Estimates, from a fitted model

# ML-estimated bandgap [electron volts]
La2Sr0.6Ba0.4Cu2O6.03: 1.67
EuFeO9Se3: 2.60
Ag2MgS4Sn: 2.17
Te0.95Zr0.05F6: 6.47
As4Na7Nb: 1.27
Ba4ClO8Sm3: 4.33
Cd3(AsS4)2 (P-4n2): 2.39
Al0.87In0.13N: 4.71
Cs2.97K0.03CrF6: 4.34
CoGe2N2O2: 2.77
Cd0.8Be0.2Te: 1.91
Cu2Ho6O15Ru2: 1.26
ClNRe: 1.52
NaLiZnS1.6O0.4: 3.36
Cl8Co3Pt: 2.57
Cs3V0.9Ir0.1S4: 1.81